a-B0.44Si0.37Li0.19O1.495; ML-r2SCAN+rVV10 (remark: a learned potential made the glass); formation energy -2.71 eV/atom
a-In0.49Si0.2Te0.31; ML-r2SCAN+rVV10 (remark: a learned potential made the glass); formation energy -0.10 eV/atom
a-Fe0.04Si0.63B0.21H0.12 (2.391 g/cc); ML-r2SCAN+rVV10 (remark: a learned potential made the glass); formation energy 0.25 eV/atom
amorphous La32N57C11 at 2.855 g/cm³; ML-r2SCAN+rVV10 (remark: a learned potential made the glass); formation energy -1.22 eV/atom
a-Hf0.45Nb0.31Mg0.13Al0.11O1.97; ML-r2SCAN+rVV10 (remark: a learned potential made the glass); formation energy -3.31 eV/atom
a-Nb0.44Ge0.26B0.11S0.19; ML-r2SCAN+rVV10 (remark: a learned potential made the glass); formation energy -0.41 eV/atom
amorphous Mn28Fe34Au38; ML-r2SCAN (remark: a learned potential made the glass); formation energy 0.00 eV/atom
a-AlSiTiHfOxNy (Al:Si:Ti:Hf = 45:25:21:9, O:N = 91:9); ML-r2SCAN+rVV10 (remark: a learned potential made the glass); formation energy -3.02 eV/atom